Source of all values: a machine-learned model estimating the named method's output, not calculations or measurements. Some random noise has been added.

Going by surrogate HSE06, the trapping energy (energy released when the neutral cluster binds one more neutral interstitial) for Mn at an interstitial site trapped by a vacancy whose nearest neighbours include two Al in germanium should be about 3.2 eV.
Surrogate HSE06 predicts the binding energy (drop in energy from two distant neutral defects to one neutral pair) for litharge-type SnO with the Mo interstitial sitting right next to C occupying one O site to be 2.3 eV.
According to surrogate r2SCAN, the work of adhesion (energy per area to part the interface into relaxed surfaces, leaving the impurity where the energy is lower) for an overlayer of Na(110) on B-ended aluminium diboride-type ZrB2(0001) with O impurities at 1.2e15 cm⁻² at the buried interface (remark: not checked against measurements) equals 1.53 J/m².
For the NiAl(110)/ThO2(111) (fluorite structure) interface after the addition of 5.3e14 atoms/cm² of O (remark: this method failed a lab check: a work of adhesion's change between two substrates), the surrogate r2SCAN+rVV10 work of separation after relaxation is 1.46 J/m2.
For a system consisting of H at a site normally held by O and C at a site normally held by O side by side in Hf0.5Zr0.5O2 in hafnia's polar orthorhombic form, with Hf and Zr in alternate (001) planes, the surrogate HSE06 association energy (energy released on pairing, with all species neutral) is 0.2 eV.
The surrogate HSE06 incremental interstitial binding energy for the complex formed when the Au interstitial joins a vacancy decorated with four B on adjacent substitutional sites in Si (Fd-3m) (remark: all defects neutral) is 4.5 eV.
The predicted binding energy (separated minus paired, all defects neutral) for interstitial Mn trapped at a vacancy left by a missing Sr atom in SrTiO3, using surrogate HSE06, is about 5.5 eV.
The surrogate r2SCAN separation energy per unit area (after relaxation, impurity kept on the side that minimizes the energy) for Ru(0001) in contact with Zr-ended aluminium diboride-type ZrB2(0001) across an interface containing an amount of B equivalent to 0.31 ML (remark: not checked against measurements) is 4.9 J/m2.
The surrogate HSE06 result for the pair stabilization energy (energy saved by combining two neutral defects into a neutral complex) of a complex of Hf at an interstitial site and Nb at an interstitial site at nearest-neighbour separation in silicon is about 1.18 eV.
The table lists the surrogate r2SCAN minimum segregation energy (interface minus semiconductor interior, at the most favourable site) for the MoNi4/Si(111) heterointerface hosting the Au interstitial (remark: an idealized interface) as about -1.52 eV.
We consider O at an interstitial site sitting between the Pd2B film and the Si(001) surface (remark: an idealized interface), for which the surrogate r2SCAN energy of segregation (dopant at the optimal interface site minus dopant in the semiconductor) is -0.4 eV.
Checked the surrogate r2SCAN+rVV10 relaxed film-substrate work of separation for an interface holding Mn at 0.92 monolayer coverage between Nb(110) and ζ-Fe2N-type V2C(111) (remark: this method has passed no lab check, and failed one on pairs that react) and got 5.2 J/m².
What does surrogate HSE06 give for the pair binding strength (energy by which the neutral pair lies below its separate neutral constituents) of a complex of the Mo interstitial and the N_Se substitutional defect at nearest-neighbour separation in bulk 2H-WSe2? 3.38 eV.
The surrogate HSE06 value of the neutral-pair binding energy for the nearest-neighbour pair of the Sn_Ge substitutional defect and the B_i defect in germanium is 0.3 eV.
Result for W(110) bonded to Si-ended CoSi(111) (FeSi structure) with O at 5.0 atoms per nm² in between (remark: this method has passed no lab check, and failed one on pairs that react), surrogate r2SCAN+rVV10 level, relaxed separation work: 2.77 J/m2.
In the surrogate HSE06 description of a single P atom replacing O and the Se-on-O substitution in adjacent positions in the θ-Al2O3 lattice, the pair binding energy (neutral charge states, negative if unbound) is -0.34 eV.
